A fitted model's guesses for known or invented materials (not first-principles results).

- glassy Ga-Se-Mg (34 at.% Se and 31 at.% Mg, balance Ga): ML-r²SCAN+rVV10 (remark: a learned potential made the glass) E_form -0.7 eV per atom
- YScO3 (yttrium orthoscandate) (space group C2/c), (100) facet, from the bulk band edges: ML-r2SCAN ionization energy 6.0 eV
- hexagonal gallium nitride (10-10) covered by Pt2Te3(0001), lattice match 2: ML-r²SCAN+rVV10 (remark: this method failed a lab check) ideal work of separation 0.6 J/m²
- TcO5P(001) surface (space group P4/n), from the bulk band edges: ML-r2SCAN ionization energy 7.0 eV